Estimates from a network trained on simulations for known or invented materials:

Crystal	Space group	System	Functional	Remark	Result
LiGaO2	I-42d	O vacancy, in the growth that favours it most	ML-r2SCAN with HSE06 band edges	further charges may be stable	defect formation energy E^f for a mid-gap Fermi level 0.9 eV
(100) MgCd2Te3 surface	P4_2/mnm	-	ML-r2SCAN+rVV10	-	ionization energy 5.9 eV
ThSn2	Fd-3m	-	ML-PBEsol+SOC	-	bulk resistivity at room temperature 31 μΩ·cm
RbSr2AsI2	R-3m	-	ML-r2SCAN+D4	-	shear modulus μ 13 GPa